According to ML-r2SCAN+rVV10, MgSb<sub>4</sub>Te<sub>4</sub> (#166) has a formation energy of -0.26 eV per atom.

At the ML-r2SCAN level, Ti<sub>3</sub>Cd<sub>3</sub>Se<sub>8</sub> (#166) shows a formation energy of -1.01 eV per atom.

According to ML-r2SCAN, In<sub>3</sub>PtNi<sub>3</sub>Si<sub>2</sub> (#189) has a formation energy of -0.27 eV per atom.

According to ML-r2SCAN, FeNbK<sub>3</sub>GeTe<sub>6</sub> (#8) has a formation energy of -0.68 eV per atom.

At the ML-r2SCAN level, Na<sub>4</sub>Ge<sub>3</sub>Ir<sub>3</sub>O<sub>18</sub> (#12) shows a formation energy of -1.33 eV per atom.

At the ML-r2SCAN+rVV10 level, NbRb<sub>6</sub>Cs<sub>5</sub>S<sub>8</sub>F<sub>4</sub> (#105) shows a formation energy of -1.82 eV per atom.

At the ML-r2SCAN level, AsRh<sub>3</sub>Ge<sub>2</sub> (#74) shows a formation energy of -0.46 eV per atom.

According to ML-r2SCAN, Sn<sub>3</sub>Y<sub>2</sub>Ba<sub>6</sub>F<sub>24</sub> (#38) has a formation energy of -3.77 eV per atom.